These calculated values have been blurred a little, so none is exact

formula & case & theory & remark & complex binding energy, N_O(+5) + v_O(+2) → N_O–v_O(+7) [eV] \\
\hline
polar orthorhombic HfO2 & N occupying one O site directly beside the V_O defect & approximate HSE06 & the host may rearrange around N_O–v_O(+7); N_O–v_O(+7) may not be converged; the host may rearrange around N_O(+5); N_O(+5) may not be converged; a level of N_O–v_O may be missing & -0.56 \\